Predictions of a model fitted to DFT.

Compound, Space group, Method, Remark, Result
AlN(000-1)/TaTe2 interface, -, ML-r2SCAN with HSE06 band edges, this method failed a lab check, electron barrier 3.24 eV
Ga2GeTe(111), I-42d, ML-r²SCAN, -, surface energy 0.69 J/m2
Pd2SnGe(011), P2_1/m, an ML model of the study of adsorption in HSE06 (starting from r2SCAN's structures), -, adsorption energy of S by HSE06 -0.30 eV
a-N10Ni28W62, -, ML-r²SCAN, a learned potential made the glass; the modulus is about 15% above a fully relaxed glass's, Young's modulus 209 GPa
FrYbMnSe3, Cmcm, ML-r2SCAN+rVV10, -, plasma frequency 0.79 eV
SiCuV2O8, C2/m, ML-HSE06, -, estimated band gap 3.43 eV
amorphous Si65Al26Ta9 oxide, -, an ML model of a learned potential, -, density 2.75 g/cm³
Ba(110) on NiGe(111) (MnP structure), -, ML-r2SCAN+rVV10, this method failed a lab check, work of separation 2.02 J/m²